Estimates, from a fitted model

# ML-estimated ionisation potential [electronvolts]; ML-estimated energy gap [eV]; ML-estimated compression modulus [gigapascals]; ML-estimated Debye temperature [K]
ZrS₀.₂₉Se₁.₇₁ (P3̄m1) = 6.29 1.14 37.0 230
SiS₁.₇₅Se₀.₂₅ (P3̄m1) = 6.73 3.09 16.3 220
La₀.₁Hg₀.₉O (lanthanum mercury oxide) = 6.31 2.18 80 170